# A fitted model's guesses for real and hypothetical materials

We ran an ML model of the study of adsorption in HSE06 (starting from r2SCAN's structures) on the Ta$_{5}$Mo$_{4}$Mn(001) surface (P4/mmm, No. 123) and found that its adsorption energy of CO by HSE06 is -2.89 eV.